Machine-learning estimates, not calculations

We ran ML-r2SCAN+rVV10 on I4/mcm CuAl2(211) on Fm-3m Ir(110) and found that its work of separation is 5.47 J/m². When Pnma IrSi(011) on P6/mmm NbAu2(10-10) is calculated with ML-r2SCAN+rVV10, the work of separation is 3.94 J/m². We ran ML-r2SCAN+rVV10 on TiO₂ (100) (P4₂/mnm)/PbFCl-type LaSF (001) and found that its work of separation is 0.38 J/m². We ran ML-r2SCAN+rVV10 on cubic Nb₃Sn (110)/fcc Cu (100) and found that its work of separation is 3.91 J/m². We ran ML-r2SCAN+rVV10 on trigonal NiTe₂ (0001)/fergusonite GdNbO₄ (110) (remark: this method failed a lab check: work of separation) and found that its work of separation is 0.4 J/m². We ran ML-r2SCAN+rVV10 on C15 ZrW₂ (100)/orthorhombic CaAg (001) and found that its work of separation is 2.51 J/m². When AuCu3-type TmIn₃ (111)/cubic PbTe (100) is calculated with ML-r2SCAN+rVV10 (remark: this method failed a lab check: work of separation), the work of separation is 0.85 J/m². When P4/mmm MnPt(001) on Pm-3m SrHg(111) is calculated with ML-r2SCAN+rVV10, the work of separation is 2.21 J/m². We ran ML-r2SCAN+rVV10 on P3121 IrGe4(0001) on Fm-3m Co2MnSi(111) and found that its work of separation is 3.68 J/m². We ran ML-r2SCAN+rVV10 on hexagonal Tm (0001)/cubic ScPt₃ (100) and found that its work of separation is 4.94 J/m². When cubic FeNi₃ (110)/hexagonal Pt₂Si₃ (0001) is calculated with ML-r2SCAN+rVV10, the work of separation is 4.37 J/m². When P-3m1 PtS2(0001) on P63mc GaN(10-10) is calculated with ML-r2SCAN+rVV10, the work of separation is 0.48 J/m². We ran ML-r2SCAN+rVV10 on cubic Ca (100)/rock-salt ThSe (100) and found that its work of separation is 0.75 J/m². When hexagonal ZnO (10-10)/monoclinic V₂O₅ (001) is calculated with ML-r2SCAN+rVV10, the work of separation is 0.38 J/m². We ran ML-r2SCAN+rVV10 on tetragonal CoPt (101)/hexagonal Zr (0001) and found that its work of separation is 4.88 J/m². We ran ML-r2SCAN+rVV10 on Pm-3m KMgH3(110) on Pbam Bi2Al4O9(010) and found that its work of separation is 0.58 J/m². When I4/m Zr5Te4(110) on P4/nmm BaHCl(001) is calculated with ML-r2SCAN+rVV10 (remark: this method failed a lab check: work of separation), the work of separation is 0.33 J/m². We ran ML-r2SCAN+rVV10 on orthorhombic CaTi₂O₄ (001)/cubic FeNi₃ (111) and found that its work of separation is 2.56 J/m². We ran ML-r2SCAN+rVV10 on rhombohedral CuRhO₂ (10-14)/orthorhombic Ba₂ZnBi₂ (011) and found that its work of separation is 2.31 J/m². We ran ML-r2SCAN+rVV10 on bcc V (111)/trigonal HfS₂ (0001) (remark: this method failed a lab check: work of separation) and found that its work of separation is 2.22 J/m². When α-Ti₃SiC₂ (0001)/cubic ZrIr₃ (111) is calculated with ML-r2SCAN+rVV10, the work of separation is 4.95 J/m². When fcc Al (100)/hexagonal Hf (10-11) is calculated with ML-r2SCAN+rVV10, the work of separation is 3.42 J/m². We ran ML-r2SCAN+rVV10 on fcc Al (111)/monoclinic BaTi₂O₅ (001) (remark: this method failed a lab check: work of separation) and found that its work of separation is 0.28 J/m². We ran ML-r2SCAN+rVV10 on the ZrSi (111)–Ba (110) interface (remark: this method has passed no lab check, and failed one on pairs that react) and found that its work of separation is 1.53 J/m².